ML estimates for materials that may not exist.

Within ML-HSE06, the (101̄1) surface plane of Ni₃HfO₅ (P3, no. 143) (from the bulk band edges) is found to have a valence band maximum below the vacuum level of 6.6 eV.
The (151) surface of Rb3MoN3 (Cmcm) (from the bulk band edges) was studied in ML-r2SCAN, where its valence band maximum below the vacuum level equals 2.0 eV.
The (151) surface plane of LaYTe₃ (Cmcm, no. 63) (from the bulk band edges) was studied in ML-r2SCAN+rVV10, where its valence band maximum below the vacuum level equals 4.8 eV.
Within ML-r2SCAN, the (212) surface plane of SrMg₂B₆C₆ (Pmmm, no. 47) (from the bulk band edges) is found to have a valence band maximum below the vacuum level of 3.8 eV.
Within ML-r2SCAN, the (123̄2) surface plane of Sc₂(CN₂)₃ (scandium carbodiimide) (R3̄c, no. 167) (from the bulk band edges) is found to have a valence band maximum below the vacuum level of 7.1 eV.
Within ML-r2SCAN, the (110) surface plane of Y₃BS₆ (Cmc2₁, no. 36) (from the bulk band edges) is found to have a valence band maximum below the vacuum level of 6.0 eV.
Within ML-HSE06, the (010) surface of Ca3Ge2Bi2O10 (C2/c) (from the bulk band edges) is found to have a valence band maximum below the vacuum level of 6.4 eV.
Within ML-r2SCAN, the (110) surface plane of PtHP (P2₁3, no. 198) (from the bulk band edges) is found to have a valence band maximum below the vacuum level of 5.5 eV.
Within ML-HSE06, the (0001) surface of Sc3InS6 (R3) (from the bulk band edges) is found to have a valence band maximum below the vacuum level of 7.3 eV.
The (210) surface of LaIrS3 (Pnma) (from the bulk band edges) was studied in ML-r2SCAN, where its valence band maximum below the vacuum level equals 4.9 eV.
The (100) surface plane of Ca₆Te₅S (C2/m, no. 12) (from the bulk band edges) was studied in ML-HSE06, where its valence band maximum below the vacuum level equals 5.0 eV.
Within ML-HSE06, the (101̄) surface plane of LiCrP₂S₇ (C2, no. 5) (from the bulk band edges) is found to have a valence band maximum below the vacuum level of 7.0 eV.
Within ML-HSE06, the (101) surface plane of CaZnO₂ (I4̄2d, no. 122) (from the bulk band edges) is found to have a valence band maximum below the vacuum level of 5.0 eV.
Within ML-HSE06, the (012) surface plane of ordered Zn₀.₅Cd₀.₅B₃As₃Se (P1̄, no. 2) (from the bulk band edges) is found to have a valence band maximum below the vacuum level of 5.3 eV.
The (121) surface plane of TbSeBr (Pmmn, no. 59) (from the bulk band edges) was studied in ML-r2SCAN+rVV10 (remark: 4f levels left out), where its valence band maximum below the vacuum level equals 6.4 eV.
Within ML-r2SCAN, the (101) surface of NaTlW2O8 (P2/c) (from the bulk band edges) is found to have a valence band maximum below the vacuum level of 7.8 eV.
Within ML-r2SCAN, the (010) surface of NbO2F (Pc) (from the bulk band edges) is found to have a valence band maximum below the vacuum level of 9.0 eV.
Within ML-r2SCAN+U, the (010) surface plane of double perovskite Ca₂GaTaO₆ (from the bulk band edges) is found to have a valence band maximum below the vacuum level of 7.4 eV.
Within ML-HSE06, the (213̄0) surface plane of magnetoplumbite-type barium hexagallate (from the bulk band edges) is found to have a valence band maximum below the vacuum level of 7.4 eV.
Within ML-r2SCAN+rVV10, the (110) surface plane of BaSn₂S₂ (I4₁/amd, no. 141) (from the bulk band edges) is found to have a valence band maximum below the vacuum level of 4.5 eV.
Within ML-r2SCAN+rVV10, the (010) surface plane of Rb₃AsSe₄ (Pnma, no. 62) (from the bulk band edges) is found to have a valence band maximum below the vacuum level of 4.0 eV.
Within ML-r2SCAN, the (100) surface plane of Zn₃Ga₂N₄ (C2/c, no. 15) (from the bulk band edges) is found to have a valence band maximum below the vacuum level of 4.6 eV.
The (001) surface plane of RaSeO₃ (P2₁/m, no. 11) (from the bulk band edges) was studied in ML-r2SCAN, where its valence band maximum below the vacuum level equals 5.7 eV.
Within ML-r2SCAN, the (211) surface of CPS3 (P42/mnm) (from the bulk band edges) is found to have a valence band maximum below the vacuum level of 6.1 eV.
The (01-1) surface of LiSi3BO8 (P-1) (from the bulk band edges) was studied in ML-r2SCAN, where its valence band maximum below the vacuum level equals 8.2 eV.
The (110) surface plane of YMoN₃ (C2/c, no. 15) (from the bulk band edges) was studied in ML-r2SCAN, where its valence band maximum below the vacuum level equals 5.9 eV.
The (111) surface of InGa5S8 (Cc) (from the bulk band edges) was studied in ML-HSE06, where its valence band maximum below the vacuum level equals 6.6 eV.
The (110) surface plane of AgIn(SO₄)₂ (C2/m, no. 12) (from the bulk band edges) was studied in ML-HSE06, where its valence band maximum below the vacuum level equals 9.0 eV.
Within ML-HSE06, the (100) surface plane of Cd₆SnSe₄S₄ (P4̄2m, no. 111) (from the bulk band edges) is found to have a valence band maximum below the vacuum level of 6.4 eV.
The (100) surface plane of Gd₂CrO₆ (C2/c, no. 15) (from the bulk band edges) was studied in ML-r2SCAN, where its valence band maximum below the vacuum level equals 6.3 eV.
Within ML-HSE06, the (111) surface plane of GeSc₂Se₄ (Fd3̄m, no. 227) (from the bulk band edges) is found to have a valence band maximum below the vacuum level of 4.7 eV.
The (101) surface of Cu2BeSnS4 (I-42m) (from the bulk band edges) was studied in ML-r2SCAN+rVV10, where its valence band maximum below the vacuum level equals 5.4 eV.